ML-r2SCAN+rVV10 gives a cubic Au(111)/cubic TiW(110) [bcc (110)] junction (remark: this method failed a lab check) a work of interfacial separation of 3.91 J m-2.
ML-r2SCAN+rVV10 gives a tetragonal CuAl₂(101)/rhombohedral Bi₂Te₂Se(0001) junction (remark: this method failed a lab check) a work of interfacial separation of 0.49 J m-2.
ML-r2SCAN+rVV10 predicts that a tetragonal Ir₃Si(101)/tetragonal Cu₂WS₄(001) junction (remark: this method failed a lab check) has a work of interfacial separation of 1.26 J m-2.
ML-r2SCAN+rVV10 predicts that P21/m Zn3Mo2O9(001) on Fddd Sc2Te3(001) (remark: this method failed a lab check) has a work of interfacial separation of 0.80 J m-2.
ML-r2SCAN+rVV10 predicts that a cubic Ti₃AlN(100)/cubic CoGa(110) junction, fit 2 (remark: this method failed a lab check) has a work of interfacial separation of 3.25 J m-2.
ML-r2SCAN+rVV10 gives an orthorhombic TaNi₃(001)/cubic RhSi(111) junction (remark: this method failed a lab check) a work of interfacial separation of 4.19 J m-2.
ML-r2SCAN+rVV10 gives a cubic BaS(100)/orthorhombic Sb₂S₃(100) junction (remark: this method failed a lab check) a work of interfacial separation of 0.33 J m-2.
ML-r2SCAN+rVV10 predicts that an orthorhombic Na₂PtO₂(001)/cubic Dy₂O₃(110) junction (remark: this method failed a lab check) has a work of interfacial separation of 1.26 J m-2.
ML-r2SCAN+rVV10 gives a cubic PbS(100)/cubic Li₂S(111) junction (remark: this method failed a lab check) a work of interfacial separation of 0.50 J m-2.
ML-r2SCAN+rVV10 gives R-3m LiPb(10-11) on I41/a NbO2(100) (remark: this method failed a lab check) a work of interfacial separation of 1.20 J m-2.
ML-r2SCAN+rVV10 predicts that an orthorhombic PbCl₂(101)/orthorhombic BaSiO₃(001) junction (remark: this method failed a lab check) has a work of interfacial separation of 0.60 J m-2.
ML-r2SCAN+rVV10 predicts that C2/m Al2O3(100) on P63/mmc Sm(0001), fit 2 (remark: this method failed a lab check) has a work of interfacial separation of 1.28 J m-2.
ML-r2SCAN+rVV10 gives I-42d ZnGeP2(100) on Pnma Ba3GeO(010) (remark: this method failed a lab check) a work of interfacial separation of 1.39 J m-2.
ML-r2SCAN+rVV10 predicts that Fm-3m Li2S(111) on I-42d CuInSe2(101) (remark: this method failed a lab check) has a work of interfacial separation of 0.35 J m-2.
ML-r2SCAN+rVV10 gives C2/c Y2SiO5(20-1) on Pm-3m FeNi3(100) (remark: this method failed a lab check) a work of interfacial separation of 1.65 J m-2.
ML-r2SCAN+rVV10 gives an orthorhombic YScO₃(001)/orthorhombic Te₂SO₇(010) junction, fit 2 (remark: this method failed a lab check) a work of interfacial separation of 0.58 J m-2.
ML-r2SCAN+rVV10 gives a hexagonal NbSe₂(0001)/rhombohedral CaCN₂(112̄0) junction (remark: this method failed a lab check) a work of interfacial separation of 0.40 J m-2.
ML-r2SCAN+rVV10 gives a cubic Lu₂Ti₂O₇(100)/tetragonal Cu₂ZnGeSe₄(001) junction (remark: this method failed a lab check) a work of interfacial separation of 0.68 J m-2.
ML-r2SCAN+rVV10 gives a cubic CdS(110)/BaTiTe₃(100) [P4mm] junction (remark: this method failed a lab check) a work of interfacial separation of 0.52 J m-2.
ML-r2SCAN+rVV10 gives Fm-3m RbH(100) on Fd-3m Si(111) (remark: this method failed a lab check) a work of interfacial separation of 0.89 J m-2.
ML-r2SCAN+rVV10 gives Fm-3m ThN(100) on Fd-3m CoCr2O4(111) (remark: this method failed a lab check) a work of interfacial separation of 2.98 J m-2.
ML-r2SCAN+rVV10 gives a tetragonal Ag₂ZnSnS₄(110)/hexagonal Ba₄Ta₂O₉(0001) junction (remark: this method failed a lab check) a work of interfacial separation of 0.76 J m-2.
ML-r2SCAN+rVV10 gives a monoclinic Lu₂WO₆(001)/hexagonal Pd₂Si(101̄0) junction (remark: this method failed a lab check) a work of interfacial separation of 1.83 J m-2.
ML-r2SCAN+rVV10 gives a hexagonal Zn(0001)/cubic MgTe₂(110) junction (remark: this method failed a lab check) a work of interfacial separation of 0.58 J m-2.